* film of niobium tetratelluride (100) on iridium trifluoride (01-12): ML-r²SCAN+rVV10 (remark: this method failed a lab check) work of separation 1.2 J/m²
* film of Sr<sub>3</sub>As<sub>4</sub> (110) on Ba<sub>2</sub>TiSi<sub>2</sub>O<sub>8</sub> (100): ML-r²SCAN+rVV10 (remark: this method failed a lab check) work of separation 0.9 J/m²
* BaMgZnCr<sub>2</sub>SnF<sub>14</sub> (No. 14): ML-r²SCAN+U and HSE06 static permittivity 10
* SrHfO3/SrSnO3 on CaZrO3(001): an ML model of a dielectric-dependent hybrid with spin–orbit coupling (remark: this method failed a lab check) hole barrier from the first layer into the second 0.2 eV